Approximate values from a learned model for known or invented materials (not simulated directly):

[ML-HSE06 + spin-orbit coupling] interface of In0.25Ga0.75As0.3125Sb0.6875 with AlPSb (Sb fraction 0.625), (001) orientation, at the in-plane lattice constant of InAs0.6875Sb0.3125 (remark: this method failed a lab check): valence band offset ΔE_v (positive if lower in AlP0.375Sb0.625) = 0.41 eV
[ML-HSE06 + spin-orbit coupling] AlAs0.4375P0.5625/GaAs0.6875Sb0.3125 on AlAs0.9375P0.0625(001) (remark: this method failed a lab check): valence band offset ΔE_v (positive if lower in GaAs0.6875Sb0.3125) = -1.26 eV
[ML-HSE06 + spin-orbit coupling] Zn0.625Cd0.375S0.125Se0.875/AlSb on Si0.0625Ge0.9375(110) (remark: this method failed a lab check): valence band offset ΔE_v (positive if lower in AlSb) = -1.65 eV
[ML-HSE06 + spin-orbit coupling] interface of In0.5Al0.3125Ga0.1875As with InAsP (P fraction 0.3125), (110) orientation, at the in-plane lattice constant of GaSb (remark: this method failed a lab check): valence band offset ΔE_v (positive if lower in InAs0.6875P0.3125) = 0.06 eV
[ML-HSE06 + spin-orbit coupling] interface of SiGe (Ge fraction 0.53125) with SiGe (Ge fraction 0.71875), (001) orientation, at the in-plane lattice constant of Si (remark: this method failed a lab check): valence band offset ΔE_v (positive if lower in Si0.28125Ge0.71875) = -0.20 eV
[ML-HSE06 + spin-orbit coupling] interface of AlGaP (Al fraction 0.9375) with InGaAs (In fraction 0.9375), (110) orientation, at the in-plane lattice constant of In0.3Ga0.7As (remark: this method failed a lab check): valence band offset ΔE_v (positive if lower in In0.9375Ga0.0625As) = -0.99 eV
[ML-HSE06 + spin-orbit coupling] interface of HgCdTe (Hg fraction 0.4375) with HgCdTe (Hg fraction 0.375), (001) orientation, at the in-plane lattice constant of CdTe (remark: this method failed a lab check): valence band offset ΔE_v (positive if lower in Hg0.375Cd0.625Te) = 0.02 eV
[ML-HSE06 + spin-orbit coupling] interface of AlGaSb (Al fraction 0.875) with In0.1875Al0.8125As0.875P0.125, (001) orientation, at the in-plane lattice constant of Si (remark: this method failed a lab check): valence band offset ΔE_v (positive if lower in In0.1875Al0.8125As0.875P0.125) = 1.23 eV
[ML-HSE06 + spin-orbit coupling] interface of SiGe (Ge fraction 0.84375) with SiGe (Ge fraction 0.28125), (001) orientation, at the in-plane lattice constant of Si0.5Ge0.5 (remark: this method failed a lab check): valence band offset ΔE_v (positive if lower in Si0.71875Ge0.28125) = 0.49 eV
[ML-HSE06 + spin-orbit coupling] interface of GeSn (Sn fraction 0.0625) with Si, (001) orientation, at the in-plane lattice constant of Ge (remark: this method failed a lab check): valence band offset ΔE_v (positive if lower in Si) = 0.66 eV
[ML-HSE06 + spin-orbit coupling] Al0.8125Ga0.1875As/In0.375Al0.625As0.4375P0.5625 on Hg0.1875Zn0.8125S(110) (remark: this method failed a lab check): valence band offset ΔE_v (positive if lower in In0.375Al0.625As0.4375P0.5625) = 0.08 eV
[ML-HSE06 + spin-orbit coupling] interface of Al0.125Ga0.875As0.4375P0.5625 with InAlP (In fraction 0.1875), (001) orientation, at the in-plane lattice constant of In0.875Al0.125P (remark: this method failed a lab check): valence band offset ΔE_v (positive if lower in In0.1875Al0.8125P) = 0.57 eV
[ML-HSE06 + spin-orbit coupling] interface of In0.125Al0.125Ga0.75As0.4375Sb0.5625 with InAlAs (In fraction 0.1875), (001) orientation, at the in-plane lattice constant of GaAs (remark: this method failed a lab check): valence band offset ΔE_v (positive if lower in In0.1875Al0.8125As) = 1.12 eV
[ML-HSE06 + spin-orbit coupling] InAs/In0.5Ga0.5Sb on GaSb(001) (remark: this method failed a lab check): valence band offset ΔE_v (positive if lower in In0.5Ga0.5Sb) = -0.74 eV
[ML-HSE06 + spin-orbit coupling] In0.8125Al0.1875As0.1875P0.8125/In0.5625Ga0.4375As0.875P0.125 on InP(001) (remark: this method failed a lab check): valence band offset ΔE_v (positive if lower in In0.5625Ga0.4375As0.875P0.125) = -0.38 eV
[ML-HSE06 + spin-orbit coupling] interface of In0.875Ga0.125As0.75Sb0.25 with AlAsP (P fraction 0.3125), (110) orientation, at the in-plane lattice constant of InAs0.8125P0.1875 (remark: this method failed a lab check): valence band offset ΔE_v (positive if lower in AlAs0.6875P0.3125) = 0.63 eV
[ML-HSE06 + spin-orbit coupling] interface of InAlP (In fraction 0.5625) with InAlAs (In fraction 0.75), (001) orientation, at the in-plane lattice constant of GaAs (remark: this method failed a lab check): valence band offset ΔE_v (positive if lower in In0.75Al0.25As) = -0.82 eV
[ML-HSE06 + spin-orbit coupling] Hg0.375Zn0.3125Mg0.3125S0.4375Se0.3125Te0.25/AlAs0.875Sb0.125 on GaAs(001) (remark: this method failed a lab check): valence band offset ΔE_v (positive if lower in AlAs0.875Sb0.125) = -0.30 eV
[ML-HSE06 + spin-orbit coupling] InAs/MgS0.5Te0.5 on InAs(001) (remark: this method failed a lab check): valence band offset ΔE_v (positive if lower in MgS0.5Te0.5) = 0.94 eV
[ML-HSE06 + spin-orbit coupling] interface of In0.1875Al0.75Ga0.0625P with GaAs, (110) orientation, at the in-plane lattice constant of GaAs (remark: this method failed a lab check): valence band offset ΔE_v (positive if lower in GaAs) = -0.83 eV
[ML-HSE06 + spin-orbit coupling] interface of InGaAs (In fraction 0.875) with InAlAs (In fraction 0.5), (001) orientation, at the in-plane lattice constant of GaAs (remark: this method failed a lab check): valence band offset ΔE_v (positive if lower in In0.5Al0.5As) = 0.40 eV
[ML-HSE06 + spin-orbit coupling] interface of In0.1875Ga0.8125P0.8125Sb0.1875 with CdSTe (Te fraction 0.3125), (001) orientation, at the in-plane lattice constant of GaAs (remark: this method failed a lab check): valence band offset ΔE_v (positive if lower in CdS0.6875Te0.3125) = 0.27 eV
[ML-HSE06 + spin-orbit coupling] In0.25Ga0.75As0.3125Sb0.6875/Zn0.3125Mg0.6875Se0.3125Te0.6875 on MgS0.3125Te0.6875(001) (remark: this method failed a lab check): valence band offset ΔE_v (positive if lower in Zn0.3125Mg0.6875Se0.3125Te0.6875) = 1.29 eV
[ML-HSE06 + spin-orbit coupling] interface of GaAsSb (Sb fraction 0.375) with In0.375Al0.5625Ga0.0625As, (110) orientation, at the in-plane lattice constant of In0.3125Ga0.6875P (remark: this method failed a lab check): valence band offset ΔE_v (positive if lower in In0.375Al0.5625Ga0.0625As) = 0.71 eV